1. cubic Cs2RuOs(CN)6 (space group Fm-3m): ML-r2SCAN electronic dielectric permittivity εel (r2SCAN meta-GGA) 3.91
2. R-3m TlErS2(0001)/P4/nmm CaHBr(001) stack: ML-r²SCAN+rVV10 with HSE06 band edges (remark: 4f levels left out) valence-band edge of the film above that of the substrate 3.29 eV